Estimates, from a fitted model

# ML-estimated modulus of compression [GPa]; ML-estimated Debye θ [K]
AlO4RbSi 54, 445
H4O4SrZn (space group I41/acd) 45.8, 375
O9RuV3 62, 400
AlAsMg2O8Ti 118, 617
AlSi3 88, 522
Sr2Zn0.09Mg2.91H10 44.3, 496
Cs6CrOs3Br18Cl3 11.1, 106
Si0.8Co6.32W0.8536Mo0.0264 224, 443